compound  symmetry  theory  remark  predicted energy gap [eV]
Br₆MoRb  C2/c, No. 15  ML-HSE  -  0.73
B7NP6  R3m  ML-HSE  -  1.68
Mg2FeGaAl2O8  P2221  ML-HSE  -  3.82
GeMnSe₄Tl₂  I-42m, No. 121  ML-HSE  -  1.22
Ba₂O₆SnZr  Fm-3m, No. 225  ML-HSE  -  5.78
Ni₇Rh₂Zn₂  P4/m, No. 83  ML-HSE  -  0.00
Ag₂Cs₃Fe₁₅Li₄S₉Te₁₈  P-1, No. 2  ML-HSE  -  1.05
Al₂MoO₆Sc  P-1, No. 2  ML-HSE  -  3.19
AgBiSeTe  P4/mmm, No. 123  ML-HSE  -  0.00
Ge₂S₁₀Si₃  R-3, No. 148  ML-GW (G0W0@HSE06)  -  4.10
Pb₄Sb₂Te₇  R-3m, No. 166  ML-HSE  -  0.63
C₁₂H₂₄HgI₂O₆  C2/m, No. 12  ML-G0W0 with spin-orbit coupling  -  5.47
BrGa₂N₅Nd₆S₄  Pnma, No. 62  ML-HSE  4f levels left out  2.29
Ag10SbAsS8  P21/c  ML-HSE  -  1.65
Co₄La₇N₇Si  Cmcm, No. 63  ML-HSE  -  0.00
Al₇LaNb₈O₃₂  Pm, No. 6  ML-HSE  -  5.01
Ti2TeS6  C2/m  ML-HSE  -  0.79
Ce₂LaO₈U  Pmmm, No. 47  ML-HSE  -  1.86
BiK₃S₅Sn₂  Pnma, No. 62  ML-HSE  -  2.15
RbBi3  I-4m2  ML-HSE  -  0.00
MgO₄RhSc  Imma, No. 74  ML-HSE  -  3.01
HfZr2SiO8  I-42m  ML-HSE  -  5.82
Cu₂Rb₂Se₄Zr  P-3, No. 147  ML-DD-r²SCANH with spin-orbit coupling  -  1.28
Th3Sb2N2  C2/m  ML-GW (G0W0@r²SCAN)  -  0.57